Estimated by a model fitted to DFT

{"compound": "MnF2(110) (P4_2/mnm) covered by HgCdO2(100) (C2/m)", "method": "ML-predicted r²SCAN+rVV10", "work of separation [J/m²]": 0.75}